Estimates, from a fitted model

Columns: ML-estimated bandgap [eV]; ML-estimated atomic volume [Å^3]; ML-estimated bulk modulus [GPa]; ML-estimated θ_D [kelvin]; ML-estimated formation energy [eV/at.]
RbGdO1.2S0.8 4.3 21 64 290 -2.7
Mg0.18Mn0.82SiN2 3.8 11.0 180 700 -1.1
BHo2O12V3 3.3 12.4 130 440 -3.0
orthorhombic Pd0.94Pt0.06SbS2Cl [Pnma, orthorhombic] 1.4 22 30 190 -0.52
Ag3InSc0.2Al1.8Se6 2.1 25 50 190 -0.65
ClCs2F 8.1 32 20 160 -2.6
NaBa(MnS3)2 1.4 22 40 260 -1.2
KAlH8N4 4.5 10.1 25 420 -0.50
Ni0.03Mg0.97Ga4ZnO8 4.7 10.4 190 570 -2.3
Fe0.1683ZrZn0.0017Se2 0.44 24 50 230 -1.4
rubidium lead trichloride 3.2 32 20 150 -1.6
Mo0.97Nb0.03S2 1.8 17.7 54 310 -1.0
hexagonal In2Se2.4Te0.6 [P61, hexagonal] 1.5 31 25 170 -0.60
Ba3Hf2O7 4.9 15.9 140 420 -3.6
AlS2Tl 2.7 24 33 200 -1.0
Ga32Rh6S21 1.7 18.6 75 310 -0.74